Estimated by a model fitted to DFT

PrMg (111) deposited on Ti₈C₅ (0001) was studied in ML-predicted r²SCAN+rVV10, where its work of separation equals 2.8 J m-2.

MgGeAs₂ (001) deposited on rhombohedral CuAlO₂ (011̄2) was studied in ML-predicted r²SCAN+rVV10, where its work of separation equals 1 J m-2.